Machine-learning estimates, not calculations

Within ML-predicted r2SCAN, Ba in interstitial configuration in charge state +2 in TiO2 (anatase) is found to have an energy barrier for diffusion (excluding formation) of 1.14 eV.
Within ML-predicted HSE06, Se atom at an interstitial site carrying total charge +4 in HfO2 (monoclinic) is found to have a rate-limiting migration barrier of 2.92 eV.